These calculated values have been blurred a little, so none is exact

Q: What does approximate HSE06 give for Sb on Ge's site next to a vacancy of Ge in rutile GeO2 (space group P42/mnm) (remark: the host may rearrange around Sb_Ge–v_Ge(+1); v_Ge(0) can rearrange into a lower defect; the host may rearrange around v_Ge(0); v_Ge can rearrange into a lower defect)?
A: The binding energy (positive if they attract) (Sb_Ge(+1) + v_Ge(0) → Sb_Ge–v_Ge(+1)) is 0.71 eV.

Task: estimate the approximate HSE06 result for the Si_Hf-O_i complex in monoclinic HfO2.
Answer: binding energy (positive if they attract) (Si_Hf(0) + O_i(0) → Si_Hf–O_i(0)) 0.61 eV